Ba12Nb3VSb12 (space group Cmmm) by ML-r²SCAN → formation energy -1.0 eV per atom
Y5Mg2Zr3Pt5 (space group Cmcm) by ML-r²SCAN → formation energy -0.9 eV per atom
Lu12Mg5Al3BiP24 (space group P21/c) by ML-r2SCANh → formation energy -1.1 eV per atom
Nb3Al4GeAs4 (space group Aem2) by ML-r²SCAN → formation energy -0.5 eV per atom